Estimates for ideal, clean interfaces

formula	method	remark	interface separation energy [J/m^2]
TaN (10$\bar{1}$1) (P$\bar{6}$2m)/fergusonite NdNbO$_4$ (010) interface	ML-r2SCAN+rVV10	this method failed a lab check: work of separation	1.96